Values estimated by a neural network for real and hypothetical materials:

ML-r2SCAN meta-GGA predicts that Ho$_3$PtAl$_3$Si$_2$ (space group P$\bar{6}$2m, No. 189) has a g(E$_F$) of 0.385 per eV per atom.
ML-r2SCAN meta-GGA predicts that TiGa$_5$In$_4$ (space group P4/mmm, No. 123) has a g(E$_F$) of 0.442 per eV per atom.
ML-r2SCAN meta-GGA gives ZrCo$_6$Ga$_6$ (space group Immm, No. 71) a g(E$_F$) of 0.437 per eV per atom.
ML-r2SCAN meta-GGA predicts that Y$_5$In$_3$Fe$_{17}$PdRh$_2$ (space group P6$_3$/mmc, No. 194) has a g(E$_F$) of 0.668 per eV per atom.